Estimated by a model fitted to DFT

surrogate r²SCAN+rVV10 gives an orthorhombic zinc orthostannate (010) [spinel (110)]/half-Heusler ZrCoBi(110) junction a work of separation of 3.17 J/m^2.
surrogate r²SCAN+rVV10 predicts that a cubic YIr2(111)/trigonal titanium disulfide (0001) junction (remark: this method failed a lab check: work of separation) has a work of separation of 2.43 J/m^2.
surrogate r²SCAN+rVV10 gives Fm-3m Pt(100) on I-42d ZnCN2(100) (remark: this method failed a lab check: work of separation) a work of separation of 0.91 J/m^2.
surrogate r²SCAN+rVV10 gives a hexagonal NbAu2(11-20)/hexagonal niobium nitride (10-10) junction a work of separation of 2.56 J/m^2.
surrogate r²SCAN+rVV10 gives a body-centered cubic sodium(100)/α-V3S(110) junction a work of separation of 0.95 J/m^2.
surrogate r²SCAN+rVV10 predicts that a cubic YbHg(111)/face-centered cubic platinum(111) junction has a work of separation of 3.43 J/m^2.
surrogate r²SCAN+rVV10 predicts that Pd(001) on ZnTiO3(0001) (ilmenite structure) (remark: this method failed a lab check: a work of adhesion's change between two substrates) has a work of separation of 1.26 J/m^2.
surrogate r²SCAN+rVV10 predicts that a C49 hafnium digermanide (010)/cubic bismuth orthosilicate (100) junction (remark: this method failed a lab check: work of separation) has a work of separation of 1.96 J/m^2.
surrogate r²SCAN+rVV10 predicts that a hexagonal CaAgAs(10-10)/tetragonal CuBSe2(101) junction has a work of separation of 1.26 J/m^2.
surrogate r²SCAN+rVV10 predicts that a tetragonal tetrapalladium sulfide (110)/FeB-type zirconium monogermanide (010) junction has a work of separation of 4.31 J/m^2.
surrogate r²SCAN+rVV10 gives Pnnm RuAs2(010) on P-3m1 MgO2H2(0001) a work of separation of 0.33 J/m^2.
surrogate r²SCAN+rVV10 gives I4/mmm ZrH2(101) on R-3m CuInO2(11-20) (remark: this method failed a lab check: work of separation) a work of separation of 1.79 J/m^2.
surrogate r²SCAN+rVV10 gives a hexagonal beryllium(0001)/hexagonal Sc5Si3(0001) junction a work of separation of 2.47 J/m^2.
surrogate r²SCAN+rVV10 gives a cubic niobium-tin(110)/antifluorite sodium telluride (110) junction (remark: this method failed a lab check: work of separation) a work of separation of 1.27 J/m^2.
surrogate r²SCAN+rVV10 gives a hexagonal zirconium(10-10)/orthorhombic trinickel boride (001) junction a work of separation of 5.72 J/m^2.
surrogate r²SCAN+rVV10 gives a hexagonal titanium monoselenide (10-10)/rhombohedral indium monoselenide (0001) junction (remark: this method failed a lab check: work of separation) a work of separation of 0.25 J/m^2.